Properties predicted by machine learning (not first-principles results):

ML-HSE run on KNaS in Pnma, V_S center (remark: further charges may be stable) finished: transition level above valence band (+1/0) = 2.61 eV
ML-r²SCAN+rVV10 run on CdSiAs2 (101) on a TaRuSb (110) substrate (remark: this method failed a lab check) finished: work of separation = 1.68 J/m²
ML-r²SCAN run on VCrSbY in F-43m finished: plasma frequency = 2.72 eV
ML-r²SCAN+rVV10 run on AgMg (110) on top of SrO-terminated SrTiO3 (001) (remark: this method failed a lab check) finished: work of separation = 0.83 J/m²
ML-r²SCAN run on V12Si3Mo24W3Au in R3m finished: phonon-limited resistivity at 300 K = 23.9 μΩ cm
ML-r²SCAN+rVV10 run on bilayer CdAl2S4 (remark: this method failed a lab check) finished: work of separation = 0.307 J/m²
an ML model of a dielectric-dependent hybrid + spin-orbit coupling run on PbTiO3/LaLu0.75Sc0.25O3 heterostructure on SrSnO3(001) (remark: this method failed a lab check) finished: electron barrier from the first layer into the second = 3.45 eV
ML-r²SCAN run on Ti6GaC4 in Pmmn, (021) surface finished: work function = 3.81 eV
ML-r²SCAN with HSE06's shift run on melt-quenched amorphous Al0.8Ti0.1Sc0.1O1.55 (remark: a learned potential made the glass; this method failed a lab check) finished: predicted Tauc gap = 4.43 eV
ML-r²SCAN run on Sr2HfZrAs4 in P2/m finished: bulk modulus = 74 GPa
ML-r²SCAN run on Ca4CrP2O11 in Pmm2, (011)-oriented surface finished: ionization energy = 3.94 eV
ML-r²SCAN, quasi-harmonic to first order run on Mg2TiCu2SiPd in I-43m finished: mean linear thermal expansion at 300 K by r2SCAN = 14.9 10⁻⁶/K
ML-r²SCAN+rVV10 run on C12H6F6Cr2O in C2/c finished: predicted band gap = 2.54 eV
ML-r²SCAN run on Co3Hg2P14 in P21/c, (131) surface finished: work function = 5.01 eV
ML-r²SCAN run on Ti6Fe2CoPd in Pmma finished: mean linear thermal expansion at 300 K = 8.6 ppm/K
ML-HSE06 + spin-orbit coupling run on GaAs/Ga0.6875In0.3125Sb heterostructure on AlAs0.875P0.125(001) (remark: this method failed a lab check) finished: hole barrier from the first layer into the second = -1.25 eV
ML-HSE run on CuRhAsS6 in P-31c finished: predicted band gap = 0.00 eV
ML-r²SCAN run on Zr2AgGe3N6 in P4/mbm finished: predicted band gap = 0.00 eV
ML-r²SCAN with HSE06 band edges run on GdB6 on top of c-BN (001) (remark: this method failed a lab check; 4f levels left out) finished: electron barrier = 2.78 eV
ML-r²SCAN run on Ni4Fe8GeSi3 in R-3m finished: predicted band gap = 0.00 eV
ML-r²SCAN and r²SCAN+rVV10 run on HgSi2S5 in Pccn finished: static dielectric constant = 8.8
ML-r²SCAN run on LiAu2 in Fd-3m, neutral Au vacancy, Au-rich finished: formation energy = 0.90 eV
ML-HSE run on C5H11Br2N3 in P-1 finished: predicted band gap = 4.76 eV
ML-r²SCAN+rVV10 run on amorphous Te85Pb15 oxide (remark: a learned potential made the glass) finished: formation energy = -1.12 eV/atom
ML-HSE06 + spin-orbit coupling run on In0.375Ga0.625As0.8125Sb0.1875/CdS0.375Se0.0625Te0.5625 heterostructure on In0.5Al0.5As(001) (remark: this method failed a lab check) finished: hole barrier from the first layer into the second = 0.37 eV
ML-r²SCAN+rVV10 run on Bi3TeSe6 in P21/m, (10-2)-oriented surface finished: work function = 4.87 eV
ML-HSE run on RaAgF4 in I4/mcm finished: predicted band gap = 3.22 eV
ML-r²SCAN run on Pd2(NH2)F3 in C2, (100) surface finished: ionization energy = 5.80 eV
ML-r²SCAN, quasi-harmonic to first order run on Fe2Co4GaSi in P4/mmm finished: mean linear thermal expansion at 300 K by r2SCAN = 8.8 10⁻⁶/K
ML-r²SCAN run on Ba6Ta2In2Re2O21 in P2 finished: predicted band gap = 2.62 eV
ML-HSE06 + spin-orbit coupling run on InP/Ga0.4375In0.5625As heterostructure on In0.8125Al0.1875P(001) (remark: this method failed a lab check) finished: electron barrier from the first layer into the second = -0.31 eV
ML-r²SCAN+rVV10 run on Y2TiO7 in C2/m, (221)-oriented surface finished: surface energy = 0.89 J/m²